A fitted model's guesses for known or invented materials (not first-principles results):

At the ML-r2SCAN+rVV10 level, C10H8CoN2S2 [C2/c, #15] shows a mean electron effective mass of 12.5 m_e.

According to ML-HSE06 with spin–orbit coupling, GaAs/Al0.1875Ga0.8125As0.5P0.5 on Zn0.75Cd0.25Se(001) (remark: this method failed a lab check) has an electron barrier from the first layer into the second of 0.31 eV.